Surrogate-model predictions.

We ran ML-r2SCAN on NaLaTlAg3O7 (No. 2) (remark: without LO-TO splitting) and found that its top zone-centre optical mode is 564 cm^-1.
When Ta5Ni4Si4 (No. 87) is calculated with ML-r2SCAN (remark: without LO-TO splitting), the top zone-centre optical mode is 447 cm^-1.
We ran ML-r²SCAN+rVV10 on AgAl4GaSe8 (No. 111) (remark: without LO-TO splitting) and found that its top zone-centre optical mode is 416 cm^-1.
When Na3Cd(CO3)(PO4) (No. 11) is calculated with ML-r2SCAN (remark: without LO-TO splitting), the top zone-centre optical mode is 1516 cm^-1.
When Mg(O2)3 (No. 15) is calculated with ML-r2SCAN (remark: without LO-TO splitting), the top zone-centre optical mode is 1605 cm^-1.
We ran ML-r2SCAN on ZnTiSiO5 (Cc) (remark: without LO-TO splitting) and found that its top zone-centre optical mode is 1014 cm^-1.
We ran ML-r²SCAN+rVV10 on CdAlAsSe (No. 156) (remark: without LO-TO splitting) and found that its top zone-centre optical mode is 364 cm^-1.
We ran ML-r2SCAN on Ca16TiSi7O32 (P1) (remark: without LO-TO splitting) and found that its top zone-centre optical mode is 1023 cm^-1.
We ran ML-r²SCAN+rVV10 on FrH2 (No. 188) (remark: without LO-TO splitting) and found that its top zone-centre optical mode is 1919 cm^-1.
We ran ML-PBE0 on Mg4ZrTi3Si4O20 (No. 2) (remark: without LO-TO splitting) and found that its top zone-centre optical mode is 1057 cm^-1.
We ran ML-r2SCAN on SrAg2SiS4 (No. 23) (remark: without LO-TO splitting) and found that its top zone-centre optical mode is 511 cm^-1.
When K2Sr8Te9 (P2/m) is calculated with ML-r²SCAN+rVV10 (remark: without LO-TO splitting), the top zone-centre optical mode is 154 cm^-1.
When ZrPbO4 (No. 65) is calculated with ML-PBE0 (remark: without LO-TO splitting), the top zone-centre optical mode is 717 cm^-1.
When BaCuGe2S6 (No. 146) is calculated with ML-r²SCAN+U (remark: without LO-TO splitting), the top zone-centre optical mode is 409 cm^-1.
We ran ML-r²SCAN+U on MnAlCrO4 spinel (No. 74) (remark: without LO-TO splitting) and found that its top zone-centre optical mode is 718 cm^-1.
When CoFeTa4O12 (No. 65) is calculated with ML-r²SCAN+U (remark: without LO-TO splitting), the top zone-centre optical mode is 893 cm^-1.